Estimates from a network trained on simulations for real and hypothetical materials.

## Sr4As2O (space group I4/mmm, No. 139)
ML-r2SCAN shifted to the HSE06 gap results
refractive index at 589 nm: 2.98